Properties predicted by machine learning for real and hypothetical materials (not calculations):

We ran ML-hybrid DFT (HSE06) on MgMn(SO4)2 (Pmmm) and found that its predicted E_gap is 6.24 eV.
When melt-quenched amorphous silicon lanthanum oxynitride (Si0.75La0.25O1.184N0.461) is calculated with ML-DFT (r2SCAN) (remark: a learned potential made the glass), the predicted bandgap energy with band tails included is 3.41 eV.
We ran ML-r2SCAN+rVV10 on the (111) surface of TaNi2Rh (I4/mmm) and found that its E_vac − EF is 4.67 eV.
When LaAl4Si3 (C2/m) is calculated with ML-DFT (r2SCAN), the formation energy per atom is -0.20 eV/atom.
When melt-quenched amorphous Se0.73Si0.15S0.12 is calculated with ML-r2SCAN+rVV10 (remark: a learned potential made the glass), the mass per unit volume is 3.56 g/cm3.
When Sc12Ga4Ni4Pd (C2/m) is calculated with ML-DFT (r2SCAN), the Drude plasma energy ħΩ_p is 1.75 eV.
When PdPN3 (P21) is calculated with ML-DFT (r2SCAN), the static relative permittivity is 11.7.
When Au2HfS3 (C2/m) is calculated with ML-r2SCAN+rVV10, the CBM effective mass is 0.58 m_e.